Approximate values from a learned model for materials that may not exist:

ML-r²SCAN run on NbNi6In (P4/mmm) finished: bulk modulus = 202 GPa
ML-r²SCAN run on barium scandium nickel germanide BaSc2NiGe (P4/nmm, No. 129) finished: bulk modulus = 45.4 GPa
ML-r²SCAN+rVV10 run on GaCdSbS (Pmn2_1, No. 31) finished: bulk modulus = 58 GPa
ML-r²SCAN+U run on Ca2NiO4 (Fd-3m) finished: bulk modulus = 117 GPa